Bear in mind that Ti0.73Zr0.27O2 (P42/mnm, No. 136) has an ML-estimated band gap E_g of 3.06 eV.
Bear in mind that BiI0.9Br0.1O has an ML-estimated band gap E_g of 1.77 eV.
Bear in mind that Bi1.43Sb0.57Se2S has an ML-estimated band gap E_g of 0.43 eV.
Bear in mind that Al2SiAg2Se6 has an ML-estimated band gap E_g of 2.80 eV.